ML estimates (not first-principles results).

[ML-r2SCAN+rVV10] HfNI bilayer (space group No. 59) (remark: this method failed a lab check): reversible work of separation per unit interface area = 0.277 J m-2
[ML-r²SCAN] crystalline Pd3Ni on amorphous HfO2 with 7 O/nm² between them (remark: a learned potential made the glass; this method failed a lab check): effective gate work function φ_m,eff = 6.15 eV
[ML-r²SCAN] a-SiO2/BO_x/a-HfO2 (remark: a learned potential made the glass; this method failed a lab check; the HfO2 is largely crystalline): V_t shift = -0.140 V
[ML-r2SCAN with HSE06 band edges] BeAu in contact with β-Ga2O3(100) (remark: this method failed a lab check): electron Schottky barrier = 0.14 eV
[ML-r2SCAN+rVV10] niobium diarsenide (001) [C2/m] on top of tin dioxide (100) [P42/mnm] (remark: this method failed a lab check): work of separation (WoS) = 2.61 J m-2
[ML-r²SCAN] Zn3WN4 in I-42m, no. 121: CBM effective mass = 0.80 m_0
[ML-r2SCAN+rVV10 with HSE06 band edges] V2O3(GeO3)2 in P21/c, no. 14, H(i) defect, under the most favorable growth conditions for the defect (remark: further charges may be stable): formation energy (E_F = E_g/2) = -0.46 eV
[ML-r2SCAN+rVV10] amorphous La64Cu36 oxide (remark: a learned potential made the glass): Young's modulus = 77 GPa
[ML-r²SCAN] zirconium electrode on a-ZrO2 (remark: a learned potential made the glass; this method failed a lab check): effective gate work function φ_m,eff = 3.69 eV
[ML-r2SCAN+rVV10] Ba5ScSiSb3P2 in Cc: bulk modulus B_0 = 36.4 GPa
[ML-r²SCAN] CsSrAsO3 in P21/c: average linear thermal expansion coefficient at 300 K = 17.8 ppm/K
[ML-r2SCAN+rVV10] CsRbBa3RhAs3O13 in Cmcm, no. 63: predicted energy band gap = 2.04 eV
[ML-r²SCAN] W2BN in Cmcm: ρ(300 K) = 25.6 micro-ohm cm
[ML-r²SCAN] Y2Pd3AuAl4 in P-4m2, neutral Al vacancy, Al-rich: ΔE_f = 1.76 eV
[ML-r²SCAN] LaMn4B in P6/mmm, no. 191: plasma energy = 2.39 eV
[ML-r²SCAN] Fe2VAl in Fm-3m, (111) surface: r2SCAN-calculated sulfur adsorption energy ΔE_S = -3.28 eV
[ML-r2SCAN+rVV10] amorphous Cr58Y32Ba10 oxide (remark: a learned potential made the glass): Young's modulus = 58 GPa
[ML-r2SCAN+rVV10] a-Ge10Te49Se41 (remark: a learned potential made the glass): Young's modulus = 16.7 GPa
[ML-r²SCAN] (010)-oriented MgZr3O7 surface in P-1, no. 2: surface formation energy = 1.14 J m-2
[ML-r²SCAN] SiNb3S6 in P63/mcm, no. 193, V(Si)⁰ defect, silicon chemical potential at its upper limit: ΔE_f = 0.04 eV
[ML-r2SCAN with HSE06's shift] amorphous 27Al2O3·19.7La2O3·36.1SiO2·17.2Na2O (remark: a learned potential made the glass; this method failed a lab check): predicted Tauc bandgap E_g = 6.04 eV
[ML-HSE06 + spin-orbit coupling] interface of In0.75Al0.0625Ga0.1875As with GaAs1−xSbx (x = 0.875) (substrate: InP(001)) (remark: this method failed a lab check): conduction band discontinuity ΔE_c (positive if higher in GaAs0.125Sb0.875) = 0.81 eV
[ML-HSE06+D3] CaAsSe2Br in P21/m: E_f = -1.13 eV atom⁻¹
[ML-r²SCAN] ScTaMn2 in Fm-3m, (111) surface: surface formation energy = 1.69 J m-2
[ML-r2SCAN+rVV10] TaPdSe5 in Cmcm, no. 63: E_f = -0.57 eV atom⁻¹
[ML-HSE] Y3GdO6 in R-3, no. 148, Cl(O) defect (remark: further charges may be stable): (+/0) donor level above the valence band = 5.10 eV
[ML-r²SCAN] SnSi15C16 in I-43m, no. 217, temperature: 300: isotopically pure average lattice thermal conductivity at 300 K (r2SCAN, BTE) = 189 W m⁻¹ K⁻¹
[ML-r2SCAN+rVV10] FrBaAsSb3 in P21/c, no. 14: E_f = -0.66 eV atom⁻¹
[ML-r2SCAN+rVV10] Bi(0001) on SnO2(101) (rutile structure) (remark: this method failed a lab check): interfacial cleavage energy = 0.67 J m-2
[ML-r2SCAN+rVV10] RbLaS2(0001) [R-3m] on top of yttrium scandate (110) [Pnma] (remark: this method failed a lab check): work of separation (WoS) = 0.51 J m-2
[ML-r²SCAN] (201)-oriented La3RhGa surface in C2/m, no. 12: surface formation energy = 0.79 J m-2
[ML-r²SCAN] Ba4Mg3H14 in P-62m, no. 189: ε(0) = 12.3